Estimates for ideal, clean interfaces

a Mo5Ge3(100)/GeAsSe(001) stack was studied in ML-estimated r2SCAN+rVV10 (remark: this method failed a lab check: work of separation), where its ideal work of separation equals 1.26 J m-2.